TiNi in contact with a-ZrO2 / ML-DFT-r2SCAN (remark: a learned potential made the glass; this method failed a lab check) / effective work function 3.83 eV
CRhTa2 (R-3m) / ML-r2SCAN+rVV10 / formation energy -0.56 eV/atom
amorphous Si13Sb8Se79 / ML-DFT-HSE06 (remark: a learned potential made the glass) / predicted gap without tail states 2.17 eV
BCoPd2V12 (Ima2), (100) surface plane / ML-DFT-r2SCAN / work function 4.24 eV
junction between In0.375Al0.5625Ga0.0625P and ZnSe1−xTex (x = 0.1875), (001) orientation, at the in-plane lattice constant of GaAs / ML-HSE06 + spin-orbit coupling (remark: this method failed a lab check) / electron barrier from the first layer into the second 0.01 eV
MnO8PY2 (I-4m2), temperature: 300 / ML-DFT-r2SCAN / mean lattice thermal conductivity with one isotope of each element at 300 K by the Boltzmann equation in r2SCAN 10.3 W/(m K)
Co3F24FePdSc3 (P3m1) / ML-DFT-r2SCAN / formation energy -2.91 eV/atom
Fe3Na5O10Sb2 (P1), at 300 K / ML-r2SCAN+U / isotopically pure lattice thermal conductivity 2.92 W/(m K)
InN2ScY2 (P6_3/mmc), (10-12) surface plane / ML-DFT-PBEsol / work function 3.01 eV
InGaAs2 channel with an a-SnO1.71N0.19 dielectric / ML-r2SCAN with hybrid band edges (remark: a learned potential made the glass; this method failed a lab check) / electron barrier -0.27 eV
Al3S2As3 (Pm-3n) / ML-DFT-r2SCAN / predicted band gap 0.63 eV
AsIn3SSe2 (Cm) / ML-DFT-r2SCAN / formation energy -0.60 eV/atom
Ba3CuO16Zn12 (P1) / ML-DFT-r2SCAN / electronic permittivity by r2SCAN 4.39
Ca3Se4Sn (Pmm2), at 300 K / ML-r2SCAN+rVV10 / isotopically pure lattice thermal conductivity 3.4 W/(m K)
1L-SnSe supported on Sn (101) / ML-r2SCAN+rVV10 with HSE06 band edges (remark: this method failed a lab check) / electron barrier 0.74 eV
GaY2Zn16 (R3m) / ML-DFT-r2SCAN / shear modulus 63 GPa